Predictions of a model fitted to DFT for materials that may not exist (not simulated directly).

ScAgIn2 (P4/mmm) by ML-DFT-r2SCAN -> cohesive energy 3.3 eV/atom
NaH2Cl4 (P-1) by ML-r²SCAN+rVV10 -> cohesive energy 2.5 eV/atom
CsLiMn2Co3As6 (I-4m2) by ML-DFT-r2SCAN -> cohesive energy 3.4 eV/atom
La2Zn6P (R-3m) by ML-DFT-r2SCAN -> cohesive energy 2.7 eV/atom
AuGeS2 (P21) by ML-r²SCAN+rVV10 -> cohesive energy 3.7 eV/atom
Hf4NiY3 (Pm) by ML-DFT-r2SCAN -> cohesive energy 5.4 eV/atom
BaHf8C2N8 (P2/m) by ML-DFT-r2SCAN -> cohesive energy 7.3 eV/atom
Sc3Rh2Ga (P4/mmm) by ML-DFT-r2SCAN -> cohesive energy 5.2 eV/atom